Surrogate-model predictions

diamond cubic Si (Fd-3m, no. 227), S-Cu pair (S_Si–Cu_i) by ML-predicted HSE06 hybrid DFT → binding energy E_b for (S_Si-Cu_i)^{•} from S_Si^{×} + Cu_i^{•} (energy cost of separating the pair) 0.94 eV
4H-SiC (P6_3mc, no. 186), Bi-N pair (Bi_Si–N_i) by estimated HSE06 hybrid DFT → binding energy E_b for E_F = E_v + E_g/2 (energy cost of separating the pair) 0.41 eV
wurtzite GaN (P63mc), Ba on Ga's site next to C on Ga's site by surrogate HSE06 hybrid DFT → binding energy E_b for (Ba_Ga-C_Ga)^{•} from Ba_Ga^{×} + C_Ga^{•} (energy cost of separating the pair) 1.6 eV
m-HfO2, Be-Ti pair (Be_Hf–Ti_Hf) by ML-predicted HSE06 hybrid DFT → binding energy E_b for (Be_Hf-Ti_Hf)^{×} from Be_Hf^{×} + Ti_Hf^{×} (energy cost of separating the pair) 0.44 eV
alpha-Al2O3 (R-3c), Cu on Al's site next to Si on Al's site by ML-HSE06 hybrid DFT → binding energy E_b for (Cu_Al-Si_Al)′′′ from Cu_Al′′ + Si_Al′ (energy cost of separating the pair) -0.03 eV